Surrogate-model predictions

Compound  Space group  System  Method  Energy gain upon F_O(-1) + Li_i(-2) + e⁻ → F_O–Li_i(-4) [eV]
HfO2  Pca21  F substituting for O paired with interstitial Li  surrogate HSE06  1.03